{"formula": "TiBe3Zn3O8", "sg": "P-1", "case": "(101) surface, from the bulk band edges", "xc": "ML-HSE", "VBM depth below vacuum [eV]": 7.42}
{"formula": "Ti₃Pt/AlSb (001) stack", "xc": "ML-r²SCAN", "interface energy per unit area [J/m²]": 0.55}
{"formula": "N₂O₄STi₅", "sg": "P-4m2", "xc": "ML-r²SCAN", "remark": "without LO-TO splitting", "highest optical phonon frequency at Γ [cm-1]": 682}
{"formula": "Ca3ScPu2O9", "sg": "Cm", "xc": "ML-HSE", "estimated energy gap [eV]": 2.35}
{"formula": "K3U4O12", "sg": "Im-3m", "case": "(110) surface", "xc": "ML-r2SCAN+rVV10", "γ_surf [J/m²]": 1.09}
{"formula": "trigonal Ti₃O (0001) deposited on MgCu2-type ScNi₂ (111)", "xc": "ML-r2SCAN+rVV10", "remark": "this method failed a lab check", "interfacial work of separation [J/m²]": 4.68}
{"formula": "amorphous Si8Ga7Te85", "xc": "ML-r2SCAN+D3", "remark": "a learned potential made the glass", "E_form [eV per atom]": 0.03}
{"formula": "monolayer MoSe₂ in contact with Rh (110)", "xc": "ML-r2SCAN+rVV10 with HSE06 band edges", "remark": "this method failed a lab check", "Schottky barrier Φn [eV]": 0.87}
{"formula": "Fe₁₃Se₈₇ glass", "xc": "ML-r2SCAN with HSE06's shift", "remark": "a learned potential made the glass; this method failed a lab check", "estimated Eg (Tauc) [eV]": 1.40}
{"formula": "48GeO₂–37MgO–15ZrO₂ glass (mol%)", "xc": "ML-r2SCAN+rVV10", "remark": "a learned potential made the glass", "Young's modulus (Y) [GPa]": 100}
{"formula": "In₀.₅Al₀.₅As/GaP₀.₆₂₅Sb₀.₃₇₅ interface, pseudomorphic on InP(001)", "xc": "ML-HSE06 + SOC", "remark": "this method failed a lab check", "CBO (GaP₀.₆₂₅Sb₀.₃₇₅ − In₀.₅Al₀.₅As) [eV]": 0.10}
{"formula": "monolayer PtS₂ in contact with HfSiS", "xc": "ML-r2SCAN+rVV10 with HSE06 band edges", "remark": "this method failed a lab check", "Schottky barrier Φn [eV]": 0.66}